Q: What does ML-r²SCAN give for amorphous Ni<sub>0.56</sub>Zr<sub>0.35</sub>Co<sub>0.09</sub> (remark: a learned potential made the glass)?
A: The ρ is 8.02 g cm⁻³.

Q: What does ML-r²SCAN give for amorphous Ni<sub>0.53</sub>Bi<sub>0.08</sub>B<sub>0.39</sub> (remark: a learned potential made the glass)?
A: The ρ is 8.15 g cm⁻³.